Read every value below as a machine-learned estimate of what the stated method would give, not as a calculation or measurement. Some random noise has been added.

[ML-estimated r²SCAN] The segregation energy (dopant energy at the best interface site minus that inside the semiconductor) for nickel at an interstitial site located at the silicon(001)/a-AlO1.29N0.14 boundary (remark: an idealized interface; a learned potential made the glass) is about 0.1 eV.
Here the binding energy (neutral pair from neutral constituents, positive means attraction) for the Pt$_{\mathrm{Zn}}$–C$_{\mathrm{i}}$ complex in zinc oxide is given by ML-estimated HSE06 as 3.73 eV.
For the molybdenum interstitial at an interface site in the titanium diboride (AlB2 type)/silicon(111) stack (remark: an idealized interface), the segregation energy (final minus initial energy as the dopant leaves the semiconductor interior for the best interface site) expected from ML-estimated r²SCAN is -2.25 eV.
With ML-estimated r²SCAN, the interface segregation energy (referenced to the dopant inside the semiconductor, negative if the best interface site attracts it) for the a-Ta0.8B0.2O2.3/Si3Ge(001) interface with an extra sodium atom between lattice sites (remark: an idealized interface; a learned potential made the glass) is -3.88 eV.
The short answer is that the ML-estimated r²SCAN film-substrate work of separation (including relaxation, with the impurity remaining on the surface where it is more stable) for the platinum(111)/TiSi-terminated pentatitanium trisilicide (0001) stack with sulfur at 0.43 monolayer coverage between the layers (remark: not checked against measurements) is 1.5 J/m².
The ML-estimated HSE06 E<sub>b</sub> for neutral pair from neutral constituents (> 0 is attractive) for Ge on Zr's site next to interstitial Na in ZrSiO4 (I41/amd) is about 1.8 eV.
The ML-estimated r²SCAN value of the segregation energy (negative when the best interface site is more stable than a site inside the semiconductor) for interstitial sodium at the buried interface of ZrW2-covered silicon(110) (remark: an idealized interface) is about -2.40 eV.
The ML-estimated r²SCAN value of the interface segregation energy for an extra zirconium atom between lattice sites at the plane of contact between niobium (bcc) and silicon(001) (remark: an idealized interface) is about -1.9 eV.
According to ML-estimated r²SCAN, the interface segregation energy for beryllium on the Si sublattice at the interface of a-Hf0.5Zr0.5O1.45N0.36 on silicon(001) (remark: an idealized interface; a learned potential made the glass) equals -0.14 eV.
The attachment energy (one extra neutral interstitial joining a neutral cluster, positive if bound) obtained with ML-estimated HSE06 for gold at an interstitial site held at a dopant-vacancy complex of composition Be2V in Si-I is 4.9 eV.
For reference, the ML-estimated r²SCAN+rVV10 separation energy per unit area (after relaxation, impurity kept on the side that minimizes the energy) for the gold(111)-on-iridium oxide (110) interface carrying 2.5 atoms of nitrogen per square nanometre (remark: this method has passed no lab check, and failed one on pairs that react) is about 1.65 J/m².
The ML-estimated r²SCAN value of the interfacial work of separation (both surfaces relaxed, impurity retained by the one that binds it more strongly) for the palladium(001)/niobium nitride (001) interface with carbon at an areal density of 8.3 nm^-2 (remark: not checked against measurements) is 1.1 J/m².
Our ML-estimated HSE06 estimate of the Eb for neutral defects (positive means attraction) for a Bi dopant on a Ge site adjacent to a Li dopant on a Ge site (Bi_{Ge}–Li_{Ge}) in zinc blende Si0.5Ge0.5 (ordered alloy) is 2.1 eV.
Going by ML-estimated HSE06, the pair binding energy (energy released on pairing) for neutral pair from neutral constituents for the Na_{i}–N_{i} center in rhombohedral lanthanum aluminum oxide should be 4.5 eV.
The table lists the ML-estimated HSE06 pairing energy (isolated defects minus complex) for neutral defects for the (N$_{P}$–V$_{P}$) defect complex in zinc-blende GaP as 0.82 eV.
